Estimated by a model fitted to DFT

{"compound": "monoclinic ZrO2", "system": "W at a site normally held by Zr adjacent to the Y-on-Zr substitution", "method": "ML-predicted HSE06", "charge-conserving binding energy for W_Zr(+1) + Y_Zr(-1) → W_Zr–Y_Zr(0) [eV]": 0.34}
{"compound": "monoclinic HfO2", "system": "Si substituting for Hf next to an extra, interstitial Li atom", "method": "ML-predicted HSE06", "neutral complex dissociation energy [eV]": 1.8}
{"compound": "c-Si", "system": "Sb_Si substitution paired with substitutional selenium on the silicon sublattice", "method": "ML-predicted HSE06", "binding energy in the neutral charge state [eV]": 0.78}
{"compound": "β-Si3N4", "space_group": "P63/m", "system": "Sb_Si-H_i complex", "method": "ML-predicted HSE06", "binding energy with the Fermi level at the valence band's top [eV]": -0.68}
{"compound": "zinc-blende ZnTe", "system": "P replacing a Te atom paired with a Cu_i interstitial", "method": "estimated HSE06", "binding energy in the neutral charge state [eV]": 2.81}
{"compound": "cubic Y2O3", "system": "nearest-neighbour pair of substitutional F on the O site and an interstitial C atom", "method": "ML-HSE06", "binding energy (positive if they attract) (F_O(-1) + C_i(-2) → F_O–C_i(-3)) [eV]": 0.68}
{"compound": "wurtzite BeO", "space_group": "P63mc", "system": "Ga on Be's site next to Li on Be's site", "method": "estimated HSE06", "pair binding energy at total charge 0 [eV]": 0.62}
{"compound": "α-Al2O3", "system": "first-neighbour pair formed by a single Be atom replacing Al and an extra Fe atom between lattice sites", "method": "estimated HSE06", "pair binding energy (Be_Al(-1) + Fe_i(+1) → Be_Al–Fe_i(0)) [eV]": 1.02}
{"compound": "4H-SiC", "system": "single Co interstitial and an empty C lattice site on neighbouring sites", "method": "ML-estimated HSE06", "binding energy (positive if they attract) (Fermi level at the conduction band's bottom) [eV]": 2.84}
{"compound": "zinc-blende GaAs", "system": "Lu_Ga-V_As complex", "method": "ML-predicted HSE06", "defect-pair binding energy for Lu_Ga(0) + v_As(+1) → Lu_Ga–v_As(+1) [eV]": 0.7}
{"compound": "monoclinic Ga2O3", "system": "Ag_Ga-Fe_Ga complex", "method": "estimated HSE06", "reaction energy gain for Ag_Ga(0) + Fe_Ga(0) → Ag_Ga–Fe_Ga(0) [eV]": 0.24}
{"compound": "wurtzite GaN", "system": "In on Ga's site next to interstitial Cu", "method": "ML-predicted HSE06", "binding energy of the pair in charge state +1 [eV]": 0.1}
{"compound": "litharge-type SnO", "system": "one Cl atom in an interstitial position in the first coordination shell of La at a site normally held by Sn", "method": "ML-estimated HSE06", "binding energy (positive if they attract) (La_Sn(-1) + Cl_i(+1) → La_Sn–Cl_i(0)) [eV]": 0.8}
{"compound": "wurtzite AlN", "system": "Li_Al-Sn_Al complex", "method": "estimated HSE06", "charge-conserving binding energy for Li_Al(+1) + Sn_Al(+1) → Li_Al–Sn_Al(+2) [eV]": -0.17}
{"compound": "α-quartz SiO2", "system": "1NN complex of N occupying one O site with a single Zn atom replacing Si", "method": "ML-predicted HSE06", "energy lowering upon pairing, N_O(+1) + Zn_Si(0) → N_O–Zn_Si(+1) [eV]": 3.31}
{"compound": "zinc blende Si₀.₅Ge₀.₅", "system": "Cr interstitial complexed with Si-site vanadium, alloy with ordered site occupancy", "method": "ML-estimated HSE06", "complex binding energy (positive if bound) for EF at the VBM [eV]": 0.61}
{"compound": "hafnon, HfSiO4", "system": "As_O-Cd_Hf pair", "method": "ML-HSE06", "E_B (neutral) [eV]": 4.75}
{"compound": "C", "space_group": "Fd-3m", "system": "Al_C-Li_C complex", "method": "ML-HSE06", "binding energy, neutral complex from neutral partners [eV]": 4.83}
{"compound": "hexagonal La2O3", "space_group": "P-3m1", "system": "nearest-neighbour configuration of the P-on-La substitution and Hf substituting for La", "method": "ML-estimated HSE06", "binding energy (positive if they attract) (between neutral defects) [eV]": 0.62}
{"compound": "rutile SnO2", "system": "C_O-Ga_Sn complex", "method": "surrogate HSE06", "binding energy of the pair in charge state +1 [eV]": 1.75}
{"compound": "InGaZnO4", "space_group": "P2/m", "system": "nearest-neighbour pair of the As-on-O substitution and one Na atom in place of a host Ga atom, an ordered alloy", "method": "ML-HSE06", "stabilization energy of the pair in As_O(+5) + Na_Ga(-1) → As_O–Na_Ga(+4) [eV]": 4.22}
{"compound": "zinc-blende InP", "system": "Mo in place of one In atom beside Cd in place of one In atom", "method": "surrogate HSE06", "binding energy in the neutral charge state [eV]": 1.45}
{"compound": "bulk 2H-WSe2", "system": "Li_W-Si_Se complex", "method": "ML-estimated HSE06", "binding energy (positive if they attract) (between neutral defects) [eV]": 1.7}
{"compound": "In0.5Ga0.5As, with In and Ga in alternate (001) planes (the real alloy is mostly random)", "system": "Hf on Ga's site next to Na on Ga's site", "method": "ML-predicted HSE06", "binding energy (attraction positive) for Hf_Ga(+1) + Na_Ga(-2) → Hf_Ga–Na_Ga(-1) [eV]": 0.56}